## MoO$_6$W (R$\bar{3}$)
ML-r2SCAN+U and HSE06 results
static relative permittivity: 145

## Cd$_2$OTe (I$\bar{4}$2d), C-for-Te substitution
an ML model of the study of a defect (r2SCAN, against HSE06's band edges) results
remark: further charges may be stable
defect formation energy (DFE) with E$_F$ at the center of the band gap, under defect-favoring growth conditions: 3.88 eV

## AuCu$_6$Zn (P$\bar{6}$m2), Cu and Au on each other's sites, charge: 0
ML-r2SCAN meta-GGA results
formation energy of a pair of neighbouring anti-site defects: 0.03 eV

## GaIrSe3 (R3m)
ML-r2SCAN meta-GGA results
high-frequency dielectric constant ε$_∞$: 10.9